Approximate values: calculated results with some random noise added.

The entry for P4mm BaTiO3(110) on P3121 BaZnO2(01-12) records the approximate r2SCAN+rVV10 with HSE06 band edges hole barrier from the film into the substrate as about -0.7 eV.
Estimated hole barrier from the film into the substrate for silica (001) (P41212)/tin dioxide (100) (approximate r2SCAN+rVV10 with HSE06 band edges): about -0.18 eV.
Approximate r2SCAN+rVV10 with HSE06 band edges | zinc selenide (110)/gallium fluoride (10-14) | hole barrier from the film into the substrate | about 5.0 eV
With the approximate r2SCAN+rVV10 with HSE06 band edges functional, the hole barrier from the film into the substrate for gallium antimonide (110)/RbLaSe2 (10-14) works out to about 1.61 eV.
Checked the approximate r2SCAN+rVV10 with HSE06 band edges hole barrier from the film into the substrate for Ba3P2O8 (0001)/lanthanum ferrite (110) and got about -0.3 eV.
Our approximate r2SCAN+rVV10 with HSE06 band edges estimate of the hole barrier from the film into the substrate for InGaAs2 (100) [zincblende (110)]/magnesium fluoride (110) is about 6.19 eV.
Here the hole barrier from the film into the substrate for barium telluride (100)/tetragonal barium titanate (100) is given by approximate r2SCAN+rVV10 with HSE06 band edges as 2.1 eV.
The approximate r2SCAN+rVV10 with HSE06 band edges number for the hole barrier from the film into the substrate of NaTmS2 (10-14)/strontium bismuth tantalate (100) (remark: 4f levels left out) is 1.32 eV.
Note on cubic carbon (111)/tungsten disulfide (0001): hole barrier from the film into the substrate with approximate r2SCAN+rVV10 with HSE06 band edges is about -1.0 eV.
Q: What is the approximate r2SCAN+rVV10 with HSE06 band edges hole barrier from the film into the substrate for Pnma Sb2S3(100) on F-43m BN(110)? A: 1.63 eV.
Within approximate r2SCAN+rVV10 with HSE06 band edges, the hole barrier from the film into the substrate for orthorhombic barium titanate (010)/strontium sulfide (100) comes to -1.27 eV.
Using approximate r2SCAN+rVV10 with HSE06 band edges, we find that the hole barrier from the film into the substrate for indium monoselenide (0001) (P-6m2)/silica (001) (P41212) is 3.1 eV.
When lead fluoride (110)/cobalt(II,III) oxide (110) is treated with approximate r2SCAN+rVV10 with HSE06 band edges, the hole barrier from the film into the substrate is about -1.65 eV.
In approximate r2SCAN+rVV10 with HSE06 band edges, the hole barrier from the film into the substrate associated with Cu2ZnGeTe4 (100)/VFeSb (110) is about 0.95 eV.
The hole barrier from the film into the substrate for Fm-3m CdO(100) on Fm-3m Li2O(111), according to approximate r2SCAN+rVV10 with HSE06 band edges, is 0.14 eV.
